Machine-learning estimates, not calculations

According to ML-estimated r2SCAN+rVV10, Pm-3m YMg(110) on P63/mmc ZrNi3(0001) has an interfacial work of separation of 3.11 J/m^2.